According to ML-r2SCAN+U, MgTiBi6O11 (R-3m) (remark: without LO-TO splitting) has a highest zone-center phonon frequency of 625 cm-1.
At the ML-r2SCAN+rVV10 with HSE06 band edges level, CoAl(110) on SnO2-ended BaSnO3(001) (cubic perovskite structure) shows an electron barrier of -0.33 eV.
At the ML-DFT-r2SCAN level, Fe2VAl (Pccm) shows a static dielectric constant of 54.0.
At the ML-DFT-HSE06 level, fresnoite-type K2V3O8 shows a predicted band gap of 3.02 eV.
According to ML-DFT-r2SCAN, Er2MgNi3 (102) (P4/mmm) has a surface energy of 1.31 J/m2.
According to ML-DFT-r2SCAN, HfGa3 on GaAs(001) has an interface energy of 0.86 J/m².
According to ML-DFT-r2SCAN, Be3Ru/a-Al2O3 (remark: a learned potential made the glass) has a unrelaxed work of separation of 2.98 J/m².
According to ML-DFT-r2SCAN, SrLa2O4 (C2/c) has a hole mass of 4.0 m_e.